Values estimated by a neural network for known or invented materials

1. K3P (10-10)/ScAlN2 (110) [wurtzite (10-10)] interface, coincidence cell 2: ML-r²SCAN+rVV10 (remark: this method failed a lab check) W_sep 0.8 J m⁻²
2. (Li5H9N4)(LiH3O3Cr)·H2O in P-1: ML-HSE estimated bandgap energy 4.1 eV